At the ML-r2SCAN+rVV10 level, TaOF3 in Aem2 shows a widest phonon gap of 77 cm-1.
At the ML-r2SCAN+rVV10 level, Hf2Te5 in C2/m, monoclinic shows a net moment of 0.000 μB per atom.
At the ML-DFT (r2SCAN) level, La2Zn2Ga in P4/mbm shows a resistivity times mean free path of 17.8 ×10⁻¹⁶ Ω m².
According to ML-r2SCAN+rVV10, C17H16O3Se in Cc has a hole mass (along c) of 7.8 m_e.